# Predictions of a model fitted to DFT

* gallium phosphide (110) contacted by potassium: ML-r²SCAN interfacial energy 0.1 J m-2
* VIr3 on Cd2SeTe(001): ML-r²SCAN interfacial energy 1.5 J m-2
* c-BN (001) contacted by palladium diarsenide: ML-r²SCAN interfacial energy 5.0 J m-2
* ErGa3 on CdSe(0001): ML-r²SCAN interfacial energy -0.8 J m-2
* silicon (110) contacted by ScZn, with La segregation: ML-r²SCAN interfacial energy -0.3 J m-2
* 4H-SiC (0001) contacted by platinum monogermanide: ML-r²SCAN interfacial energy 1.2 J m-2
* SiGe (110) contacted by Zr5Pb3: ML-r²SCAN interfacial energy -0.3 J m-2
* Sb on GaAs(001): ML-r²SCAN interfacial energy 0.6 J m-2
* InAlP2 (110) contacted by iron: ML-r²SCAN interfacial energy 3.4 J m-2
* aluminum nitride (0001) contacted by PtZn: ML-r²SCAN interfacial energy 1.9 J m-2
* Sr5Si3 on BeTe(001): ML-r²SCAN interfacial energy -1.1 J m-2
* InAlP2 (110) contacted by zirconium: ML-r²SCAN interfacial energy -1.8 J m-2
* aluminum nitride (0001) contacted by Ni3Sb: ML-r²SCAN interfacial energy 2.0 J m-2
* zinc telluride (110) contacted by Ti2Ga: ML-r²SCAN interfacial energy 0.7 J m-2
* O-terminated diamond (111) contacted by palladium antimonide: ML-r²SCAN interfacial energy -1.5 J m-2
* RhPb2 on Ge(111): ML-r²SCAN interfacial energy 0.3 J m-2
* 6H-SiC (000-1) contacted by HfIr3: ML-r²SCAN interfacial energy 1.3 J m-2
* NiSi on InGaP2(001): ML-r²SCAN interfacial energy 1.2 J m-2
* gallium arsenide (001) contacted by YRh: ML-r²SCAN interfacial energy -0.3 J m-2
* Ga2AsSb (001) contacted by LaZn: ML-r²SCAN interfacial energy -1.8 J m-2
* cadmium selenide (10-10) contacted by V3Rh: ML-r²SCAN interfacial energy 1.1 J m-2
* gallium phosphide (001) contacted by barium: ML-r²SCAN interfacial energy -1.7 J m-2
* indium phosphide (110) contacted by nickel diantimonide: ML-r²SCAN interfacial energy 0.8 J m-2
* beryllium telluride (001) contacted by ScTa12: ML-r²SCAN interfacial energy 0.7 J m-2